Surrogate-model predictions

We ran ML-r2SCAN+rVV10 on the rhombohedral LiPb (01-12)/orthorhombic Pt2Ge3 (100) interface and found that its work per unit area to separate the interface into two free surfaces is 1.72 J m⁻².
When Fd-3m ZrMo2(100) on I4/mmm Sr2TiO4(001) is calculated with ML-r2SCAN+rVV10 (remark: this method failed a lab check: work of separation), the work per unit area to separate the interface into two free surfaces is 1.88 J m⁻².
We ran ML-r2SCAN+rVV10 on the tetragonal BaTe3 (001)/cubic NaCl (100) interface and found that its work per unit area to separate the interface into two free surfaces is 0.17 J m⁻².
We ran ML-r2SCAN+rVV10 on the cubic Li2Te (111)/rhombohedral Th3N4 (0001) interface and found that its work per unit area to separate the interface into two free surfaces is 0.57 J m⁻².